Estimates for ideal, clean interfaces

compound; functional; remark; work of separation [J/m^2]
cerium(001) deposited on PdCoO2(01−12); ML-estimated r²SCAN+rVV10; this method has passed no lab check, and failed one on pairs that react; 3.73
C2/m Sr2Ru3O10(100) on top of Pbam Y4C5(010); ML-estimated r²SCAN+rVV10; -; 3.91
Pa-3 palladium diarsenide (110) on top of I4mm PZT 50/50 (110) [perovskite (100)]; ML-estimated r²SCAN+rVV10; this method failed a lab check: work of separation; 0.63
P-3m1 magnesium chloride (0001) on top of P-31m InSiTe3(0001); ML-estimated r²SCAN+rVV10; -; 0.19